These calculated values have been blurred a little, so none is exact

Formula  Space group  Case  Method  Remark  Result
α-quartz SiO2  P3221  Mg on Si's site next to interstitial Li  approximate HSE  -  transition level above valence band (0/-1) 2.3 eV
4H-SiC  P63mc  C on Si's site next to interstitial C  approximate HSE  -  binding energy (positive if they attract) (C_Si(0) + C_i(+1) → C_Si–C_i(+1)) 3.72 eV
baddeleyite-type hafnia  -  Mg_Hf–Y_Hf  approximate HSE  -  binding energy (positive if they attract) (Fermi level at the conduction band's bottom) -0.6 eV
monoclinic zirconium dioxide  P21/c  Ge_Zr–Sr_Zr  approximate HSE  the host may rearrange around Ge_Zr–Sr_Zr(0)  transition level above valence band (0/-2) 1.84 eV
titanium dioxide (TiO2)  I41/amd  v_Ti-mediated Al_Ti diffusion, anatase, net charge -5  approximate r²SCAN  The guest and the vacancy have formal charges of one sign, so they may repel, and be kept together only by the definition  migration barrier (within the (1 0 -1) plane) 2.79 eV
c-indium(III) oxide  -  Si_In–F_i  approximate HSE  the host may rearrange around Si_In–F_i(+1); Si_In–F_i can rearrange into a lower defect; F_i can rearrange into a lower defect  binding energy (positive if they attract) (Si_In(+1) + F_i(0) → Si_In–F_i(+1)) 1.01 eV
wurtzite gallium nitride  P63mc  B_Ga–O_N  approximate HSE  -  binding energy (positive if they attract) (Fermi level at mid-gap) 0.58 eV
silicon-I  -  B_Si–Se_Si  approximate HSE  -  binding energy (positive if they attract) (B_Si(-1) + Se_Si(+1) → B_Si–Se_Si(0)) 0.33 eV
wurtzite aluminum nitride  P63mc  B_Al–C_N  approximate HSE  -  transition level above valence band (+2/0) 1.28 eV
α-aluminum oxide  R-3c  v_Al–v_O  approximate HSE  -  transition level above valence band (+1/0) 0.71 eV
β-gallium(III) oxide  C2/m  Mg_Ga–Si_Ga  approximate HSE  -  binding energy (positive if they attract) (Mg_Ga(-1) + Si_Ga(+1) → Mg_Ga–Si_Ga(0)) 0.75 eV
ordered Hf0.5Zr0.5O2  Pc  Ti_Hf–Y_Zr, modeled as an ordered alloy  approximate HSE  the host may rearrange around Ti_Hf–Y_Zr(+1)  binding energy (positive if they attract) (Ti_Hf(+1) + Y_Zr(0) → Ti_Hf–Y_Zr(+1)) 0.19 eV